amorphous Ge35Ta33Mg32 oxide; ML-r2SCAN meta-GGA (remark: a learned potential made the glass); formation energy: -2.66 eV/atom
RhSn/α-Ga2O3(0001) contact; ML-r2SCAN meta-GGA; interface energy: 1.42 J/m²
LaCuHf2N4 (Cmcm, #63), magnesium atom occupying a lanthanum lattice site (MgLa); ML-r²SCAN with HSE06 band edges (remark: further charges may be stable); transition level above valence band (0/-1): 0.01 eV
C20H30S (C2, #5); ML-r²SCAN+rVV10; electron effective mass: 4.6 electron masses
VIr3/3C-SiC(001) contact; ML-r²SCAN with HSE06 band edges (remark: this method failed a lab check); electron barrier: 0.76 eV
InRh4Te8 (F-43m); ML-r²SCAN+rVV10; plasma frequency: 1.64 eV
TaPt3/α-Ga2O3(0001) contact; ML-r²SCAN with HSE06 band edges (remark: this method failed a lab check); electron barrier: 0.94 eV
BaHf0.25Ti0.75O3–SrHfO3 heterointerface on a (001) SrTiO3 substrate; an ML model of a dielectric-dependent hybrid+SOC (remark: this method failed a lab check); hole barrier from the first layer into the second: 0.53 eV
a-Ta0.45Ga0.39Ti0.16O2.03; ML-r²SCAN+rVV10 (remark: a learned potential made the glass); density: 6.23 g/cm³
1L PtS2/Ta(110) interface; ML-r²SCAN+rVV10 with HSE06 band edges (remark: this method failed a lab check); electron barrier: 1.95 eV
ordered InTe0.5S2.5 (P1, #1), (111) facet, from the bulk band edges; ML-HSE06 hybrid DFT; ionization energy: 6.44 eV
tetragonal ZnGa2S4(100) with a hexagonal WSe2(0001) overlayer; ML-r²SCAN+rVV10 with HSE06 band edges; valence offset (film less substrate): 2.84 eV
Hf4SiC3 (P63/mmc), (20-23) surface; ML-r2SCAN meta-GGA; surface energy: 2.42 J/m²
Na3TiV2Te6 (C2/m, #12); ML-r²SCAN+rVV10; plasma frequency: 0.68 eV
GaAs–Ge0.96875Sn0.03125 heterointerface on a (001) GaAs substrate; ML-HSE06+SOC (remark: this method failed a lab check); electron barrier from the first layer into the second: -0.04 eV
CuAu2TaSe4 (P-42m, #111); ML-r²SCAN+rVV10; bulk modulus: 38.5 GPa